ML estimates for real and hypothetical materials

ML-r²SCAN run on Ba2Mg22Mo3Pd2W in C2/m finished: lowest plasma frequency = 1.70 eV
ML-r²SCAN run on MnCo4Pb6 in Cm finished: lowest plasma frequency = 2.40 eV
ML-r2SCAN+rVV10 run on Sr2LaSb in P4/nmm finished: lowest plasma frequency = 1.02 eV
ML-r2SCAN+rVV10 run on InCuCeTe4 in P2_1/m finished: lowest plasma frequency = 0.38 eV